Compound & Symmetry & Theory & Vibrational free energy at 1000 K [meV per atom] \\
\hline
La2ThTe5 & Pnma & ML-DFT (r2SCAN) & -532 \\
Al2Zn3Ge3SbAs7 & C2 & ML-r²SCAN+rVV10 & -379 \\
Sb3In3HfSe8 & R-3m & ML-r²SCAN+rVV10 & -526 \\
rubidium silver iodide Rb$_{2}$AgI$_{3}$ & Pnma, no. 62 & ML-r²SCAN+rVV10 & -628 \\
KMnF3 & I4/mcm & ML-r²SCAN+U & -363 \\
BaGa$_{2}$Sb$_{2}$O$_{7}$ & R32, no. 155 & ML-DFT (r2SCAN) & -288 \\
cesium chromium oxide Cs$_{4}$CrO$_{5}$ & I4/m, no. 87 & ML-DFT (r2SCAN) & -398 \\
Sr4MnCdSe5S & P-31m & ML-r²SCAN+rVV10 & -465 \\
hafnium zirconium nitride Hf$_{2}$ZrN$_{4}$ & Cmcm, no. 63 & ML-DFT (r2SCAN) & -216 \\
intermetallic Ni$_{3}$Ga$_{4}$ & R$\bar{3}$m, no. 166 & ML-DFT (r2SCAN) & -381 \\
Ag2HgGeSb8Te2S3 & P3m1 & ML-r²SCAN+rVV10 & -518 \\
Nb6S & C2/c & ML-DFT (r2SCAN) & -361 \\
barium calcium germanide BaCaGe & Pnma, no. 62 & ML-DFT (r2SCAN) & -501 \\
cesium telluride Cs$_{2}$Te$_{2}$ & P$\bar{6}$2m, no. 189 & ML-r²SCAN+rVV10 & -648 \\
Si$_{9}$Ge$_{3}$As$_{16}$ & P6$_{3}$/m, no. 176 & ML-DFT (r2SCAN) & -344 \\
PtGeSe$_{3}$ & C2/m, no. 12 & ML-r²SCAN+rVV10 & -421 \\
holmium copper oxide HoCuO$_{3}$ & I4$_{1}$/a, no. 88 & ML-r²SCAN+U & -218 \\
Ba$_{3}$Y$_{2}$Al$_{4}$P$_{2}$O$_{11}$ & Cmce, no. 64 & ML-DFT (r2SCAN) & -230 \\
Ta6O & P-1 & ML-DFT (r2SCAN) & -382 \\
cesium potassium lanthanum telluride CsK$_{2}$La$_{3}$Te$_{6}$ & R$\bar{3}$m, no. 166 & ML-r²SCAN+rVV10 & -547 \\
gadolinium lutetium chromium oxide GdLu$_{7}$Cr$_{4}$O$_{24}$ & P2$_{1}$, no. 4 & ML-DFT (r2SCAN) & -230 \\
Li2CrBr4 & C2/m & ML-r²SCAN+U & -455 \\
Ba3GaSbO7 & I4mm & ML-r²SCAN+U & -283 \\
barium titanium fluoride BaTi$_{2}$F$_{10}$ & C2/c, no. 15 & ML-DFT (r2SCAN) & -281 \\